# Predictions of a model fitted to DFT for possibly hypothetical materials (not simulated directly)

[ML-r2SCAN+U] Sr2MnTiO6 [Fm-3m], (110) slab, from the bulk band edges: valence band maximum below the vacuum level = 6.6 eV
[ML-HSE06] CsLi2Sb [Pmmn], (013) slab, from the bulk band edges: valence band maximum below the vacuum level = 3.2 eV
[ML-r²SCAN] MoAt3 [P63/mcm], (0001) slab, from the bulk band edges: valence band maximum below the vacuum level = 5.2 eV
[ML-r2SCAN+rVV10] Ba2Se2S5 [Cmc21], (100) slab, from the bulk band edges: valence band maximum below the vacuum level = 4.9 eV
[ML-r²SCAN] Y2Si2Se7 [P21/m], (001) slab, from the bulk band edges: valence band maximum below the vacuum level = 6.3 eV
[ML-HSE06] In2MgMoO6 [P-1], (1-11) slab, from the bulk band edges: valence band maximum below the vacuum level = 5.9 eV
[ML-r2SCAN+U] Zn2FeF6 [C2/m], (20-1) slab, from the bulk band edges: valence band maximum below the vacuum level = 6.5 eV
[ML-r2SCAN+rVV10] Cs2AgYBr6 [Fm-3m], (211) surface, from the bulk band edges: valence band maximum below the vacuum level = 6.7 eV